Estimates for ideal, clean interfaces

ML-predicted r2SCAN+rVV10 run on Im-3m Ta(110) on Fddd RuAl2(001) (remark: this method failed a lab check: work of separation) finished: work of separation = 4.29 J/m²
ML-predicted r2SCAN+rVV10 run on ZrRu (110) [Pm3̄m]/BaSi₂O₅ (100) [Pnma] interface (remark: this method failed a lab check: work of separation) finished: work of separation = 1.05 J/m²
ML-predicted r2SCAN+rVV10 run on ThTe (111) [Pm3̄m]/BaMg₂Sb₂ (0001) [P3̄m1] interface (remark: this method failed a lab check: work of separation) finished: work of separation = 1.19 J/m²
ML-predicted r2SCAN+rVV10 run on Ru₄Si₃ (001) [Pnma]/PrAlO₃ (011̄2) [R3̄c] interface (remark: this method failed a lab check: work of separation) finished: work of separation = 1.68 J/m²
ML-predicted r2SCAN+rVV10 run on Fd-3m Bi2Ir2O7(110) on C2221 Y3TaO7(100) (remark: this method failed a lab check: work of separation) finished: work of separation = 2.42 J/m²
ML-predicted r2SCAN+rVV10 run on SrAg₅ (0001) [P6/mmm]/SiO₂ (101) [I4̄2d] interface (remark: this method failed a lab check: work of separation) finished: work of separation = 2.16 J/m²
ML-predicted r2SCAN+rVV10 run on Mo₃Ga (111) [Pm3̄n]/Zr₅Te₆ (101̄0) [P3̄m1] interface finished: work of separation = 2.71 J/m²
ML-predicted r2SCAN+rVV10 run on Pm-3m HoTl(100) on P4/nmm SmSF(001) (remark: this method failed a lab check: work of separation) finished: work of separation = 2.22 J/m²
ML-predicted r2SCAN+rVV10 run on Pd (111) [Fm3̄m]/MoO₂ (101̄) [P2₁/c] interface finished: work of separation = 1.79 J/m²
ML-predicted r2SCAN+rVV10 run on R-3 Ba2BiSbO6(01-12) on Fm-3m PbSe(100) finished: work of separation = 0.63 J/m²
ML-predicted r2SCAN+rVV10 run on Hf₂Ge (112) [I4/mcm]/Os (101̄1) [P6₃/mmc] interface finished: work of separation = 4.86 J/m²
ML-predicted r2SCAN+rVV10 run on BiTi₈O₇ (010) [Cmmm]/WC (101̄1) [P6̄m2] interface finished: work of separation = 3.43 J/m²